We used a machine-learned model to estimate what the named method would give for every value below; these are not calculations or measurements. Some random noise has been added.

Modelling a layer of indium(101) on a substrate of MoSi-terminated trimolybdenum silicide (001) with an amount of boron equivalent to 1.17 ML sandwiched between them (remark: this method has passed no lab check, and failed one on pairs that react) with estimated r2SCAN+rVV10, one finds that the relaxed adhesion energy (work per area to split the interface, minimized over which surface keeps the impurity) is 1.5 J/m^2.
Q: What is the estimated r²SCAN impurity-modified work of separation for magnesium(0001) bonded to dititanium nitride (111) with carbon at a dose of 1.2e15 cm^-2 in between (remark: not checked against measurements)? A: 1.86 J/m^2.
The predicted relaxed work of separation (cost per unit area of detaching the film, with the impurity on the more favourable face) for tantalum(110) on aluminum fluoride (101̄0) with titanium at a coverage of 3/4 ML trapped beneath the film (remark: this method failed a lab check: a work of adhesion's change between two substrates), using estimated r2SCAN+rVV10, is 1.79 J/m^2.
Note on the interface between chromium(110) and palladium silicide (101̄1) containing fluorine impurities at 2.3e14 cm⁻² (remark: not checked against measurements): relaxed separation energy per unit area with estimated r²SCAN is 2.4 J/m^2.
Next is tin dioxide (101) coated with silver(001), with 4.3e14 chlorine atoms per square centimetre at the boundary (remark: not checked against measurements), where estimated r²SCAN puts the work of separation (relaxed separated slabs minus the joined interface, per unit area, with the impurity on its preferred side) at 0.2 J/m^2.
